Estimates, from a fitted model

ML-estimated enthalpy of formation [eV per atom]:
InLuO₃ = -2.91
SbSeCl = -0.56
B₂H₂AgN₃ = -0.53
Pb2Sb2S2Se3 = -0.38
monoclinic RbGaBr₄ (space group P2₁/c, #14) = -1.46
cubic In₇Al₃ (space group Im-3m, #229) = 0.01
ZrSnS = -1.26
Sc2Co7 = -0.27
Bi₄Os₅ = 0.32
Ca₃GeBe₂Si₂As₆O₂₀ = -2.31
K₅Au₃Cl₁₄ = -1.28
KAl₃ = -0.09
Na₃LiFeF₇ = -2.91
HgSiN₂ = -0.42
CsZnCl₃ = -1.88
Li₃W₂ = 0.18